Surrogate-model predictions

{"compound": "I4/mcm Ta5Ge3(110) on Fm-3m CoSi2(111)", "method": "surrogate r2SCAN+rVV10", "interfacial work of separation [J/m²]": 3.59}
{"compound": "Cu3Al(021) deposited on TaRu(110)", "method": "surrogate r2SCAN+rVV10", "interfacial work of separation [J/m²]": 3.98}